According to ML-HSE06 hybrid DFT, monoclinic C10H20N2O8 (Pc, No. 7) has an estimated energy gap of 6.39 eV.
At the ML-HSE06 hybrid DFT level, monoclinic Br4KO8RbSb3Tl3 (P2_1/m, No. 11) shows an estimated energy gap of 3.14 eV.
According to ML-DD-RSH-CAM with spin-orbit coupling, orthorhombic Cu2S2Se2SiZn (Cmmm, No. 65) has an estimated energy gap of 2.45 eV.
At the ML-HSE06 hybrid DFT level, monoclinic Hf7O16Te (P2_1, No. 4) shows an estimated energy gap of 4.49 eV.
According to ML-HSE06 hybrid DFT, monoclinic Cl2CrF (C2/m, No. 12) has an estimated energy gap of 3.85 eV.
According to ML-HSE06 hybrid DFT, monoclinic Ac3AtO6Rb2 (C2/m, No. 12) has an estimated energy gap of 2.69 eV.
According to ML-HSE06 hybrid DFT, monoclinic Br7Tb6 (C2/m, No. 12) (remark: 4f levels left out) has an estimated energy gap of 0.39 eV.
At the ML-HSE06 hybrid DFT level, monoclinic Br3ClGe2 (C2/m, No. 12) shows an estimated energy gap of 3.07 eV.
At the ML-HSE06 hybrid DFT level, monoclinic ClCs3Fr3S (C2/m, No. 12) shows an estimated energy gap of 0.00 eV.
At the ML-HSE06 hybrid DFT level, triclinic H11C15N3O5 (P-1, No. 2) shows an estimated energy gap of 2.64 eV.
According to ML-HSE06 hybrid DFT, rhombohedral Ca3I8Tl2 (R-3m, No. 166) has an estimated energy gap of 4.23 eV.
According to ML-HSE06 hybrid DFT, UCe2S5 (Pnma) has an estimated energy gap of 1.56 eV.
According to ML-HSE06 hybrid DFT, monoclinic O8Pt3Sr2 (P2_1/m, No. 11) has an estimated energy gap of 2.67 eV.
According to ML-HSE06 hybrid DFT, monoclinic Ag2O2Zn (P2_1/c, No. 14) has an estimated energy gap of 1.29 eV.
At the ML-HSE06 hybrid DFT level, rhombohedral Cu2Ni3Se8 (R-3m, No. 166) shows an estimated energy gap of 0.00 eV.
At the ML-GW (G₀W₀@r2SCAN) level, tetragonal CdSe4SiZn (I-4, No. 82) shows an estimated energy gap of 3.17 eV.